Neural-network predictions for known or invented materials.

ML-r2SCAN run on Rb3TaO4 in Pnma finished: largest gap in the vibrational density of states (VDOS) = 347 cm-1
ML-r2SCAN run on Bi2 O6 Pb1 Ra1 in P2₁, No. 4 finished: largest gap in the vibrational density of states (VDOS) = 16 cm-1